| crystal | symmetry | system | theory | remark | result |
|---|---|---|---|---|---|
| Ga0.5625In0.4375As/Al0.8125In0.1875As interface on In0.6875Al0.3125P(110) | - | - | ML-HSE06 + SOC | this method failed a lab check | VBM of In0.4375Ga0.5625As relative to In0.1875Al0.8125As 0.54 eV |
| AgCl (silver monochloride) | P63/mmc | - | ML-DFT (r2SCAN) | without LO-TO splitting | highest Γ-point phonon frequency 187 cm^-1 |
| Hg2CdTe3 | Cmc21 | H on Te's site, in the growth that favours it most | ML-r2SCAN with HSE06 band edges | further charges may be stable | midgap formation energy 1.66 eV |
| Ca3Al5GaNi7 | I-4c2 | (001) surface | ML-r2SCAN+rVV10 | - | surface energy σ 1.25 J/m2 |